Estimated by a model fitted to DFT

CoPt(001)/KLaTe2(01-12) interface | ML-r²SCAN+rVV10 (remark: this method failed a lab check: work of separation) | W_sep: 1.58 J m⁻²
P63/mmc Zn(0001) on Ibam Ba2ZnBi2(010) | ML-r²SCAN+rVV10 (remark: this method failed a lab check: work of separation) | W_sep: 0.9 J m⁻²